A fitted model's guesses for known or invented materials.

Calculations on the In2O3 (22-1) surface (space group C2/m, #12) with ML-DFT (r2SCAN) yield a surface energy γ of 1.10 J/m2.

With ML-r2SCAN+rVV10, we obtain for KBa3Sn2Ce2O12 (space group P63/mmc, #194) a shear modulus μ of 58 GPa.

Calculations on the Sr3Al2Sn2 (011) surface (space group Immm, #71) with ML-DFT (r2SCAN) yield a surface energy γ of 0.77 J/m2.

With ML-r2SCAN with HSE06 band edges, we obtain for substitutional zirconium on the yttrium site in Y7As3Se6 (space group C2/m, #12) (defect formation energy minimized over growth conditions) (remark: further charges may be stable) a formation energy ΔE_f with the Fermi level at the center of the bandgap of -0.22 eV.

Calculations on PbCd6Te10 (space group R-3m) with ML-hybrid DFT (HSE06) yield a predicted E_gap of 0.05 eV.

Calculations on Li8Gd3AlP6S22 (space group Pm, #6) with ML-DFT (r2SCAN) yield a m_h of 2.40 m₀.

With ML-HSE06 with spin–orbit coupling, we obtain for Zn0.5625Cd0.25Mg0.1875Te/AlAs0.0625Sb0.9375 (substrate: GaSb(110)) (remark: this method failed a lab check) a VBO (first layer − the second layer) of -0.46 eV.

Calculations on amorphous Ta0.43La0.28Al0.18Zr0.11O1.701N0.189 with ML-r2SCAN with HSE06's shift (remark: a learned potential made the glass; this method failed a lab check) yield a predicted Tauc bandgap E_g of 4.25 eV.

With ML-hybrid DFT (HSE06), we obtain for La6In7CoNi6 (space group Pm, #6) a predicted E_gap of 0.00 eV.

Calculations on the (010) surface of CeV2O6(IO3) (space group Pbcm) with ML-DFT (r2SCAN) yield an ionization energy of 5.27 eV.

Calculations on amorphous Ge48As7Se45 with ML-r2SCAN+rVV10 (remark: a learned potential made the glass) yield a per-atom formation energy of -0.09 eV per atom.

With ML-DFT (r2SCAN), we obtain for the Zn2ThSiO6 (001) surface (space group Pmma, #51) an ionization energy of 6.46 eV.